Surrogate-model predictions

Compound  Theory  Work of separation [J/m²]
cubic LiZn(110) on cubic HfB12(110)  ML-estimated r2SCAN+rVV10  3.3